Estimated by a model fitted to DFT

| crystal | case | method | Eb ((V_{Hf}–Fe_{i})^{•••} from V_{Hf}^{×} + Fe_{i}^{•••}, isolated defects minus complex) [eV] |
|---|---|---|---|
| baddeleyite-type hafnium oxide | Fe interstitial adjacent to the Hf vacancy (Fe_{i}–V_{Hf}) | ML-estimated HSE | 2.56 |